{"compound": "La0.5Y0.5Al0.5In0.5O3/PbTiO3 heterojunction grown on BaTiO3(001)", "method": "an ML model of a dielectric-dependent hybrid + spin-orbit coupling", "remark": "this method failed a lab check", "hole barrier from the first layer into the second [eV]": -1.32}
{"compound": "PbZr0.5Ge0.5O3/CaTiO3 heterojunction grown on YAl0.25Lu0.75O3(001)", "method": "an ML model of a dielectric-dependent hybrid + spin-orbit coupling", "remark": "this method failed a lab check", "hole barrier from the first layer into the second [eV]": 0.64}
{"compound": "YScO3/CaTiO3 heterojunction grown on Ba0.5Ca0.5TiO3(001)", "method": "an ML model of a dielectric-dependent hybrid + spin-orbit coupling", "remark": "this method failed a lab check", "hole barrier from the first layer into the second [eV]": -0.08}
{"compound": "β-Al0.5Ga1.5O3/β-Al1.25In0.5Ga0.25O3 on β-Al0.5In0.25Ga1.25O3(010)", "method": "an ML model of a dielectric-dependent hybrid + spin-orbit coupling", "remark": "this method failed a lab check", "hole barrier from the first layer into the second [eV]": 0.23}
{"compound": "BaHf0.25Ti0.75O3/BaSnO3 heterojunction grown on BaSn0.5Ge0.5O3(001)", "method": "an ML model of a dielectric-dependent hybrid + spin-orbit coupling", "remark": "this method failed a lab check", "hole barrier from the first layer into the second [eV]": 0.57}
{"compound": "K0.5Ag0.5TaO3/AgTaO3 heterojunction grown on Sr0.5Pb0.5HfO3(001)", "method": "an ML model of a dielectric-dependent hybrid + spin-orbit coupling", "remark": "this method failed a lab check", "hole barrier from the first layer into the second [eV]": -0.28}
{"compound": "PbTiO3/LaAl0.25Y0.75O3 on AgTa0.75Nb0.25O3(001)", "method": "an ML model of a dielectric-dependent hybrid + spin-orbit coupling", "remark": "this method failed a lab check", "hole barrier from the first layer into the second [eV]": 1.03}
{"compound": "Ba0.5Sr0.5TiO3/NaSbO3 heterojunction grown on KTa0.75Sb0.25O3(001)", "method": "an ML model of a dielectric-dependent hybrid + spin-orbit coupling", "remark": "this method failed a lab check", "hole barrier from the first layer into the second [eV]": 0.87}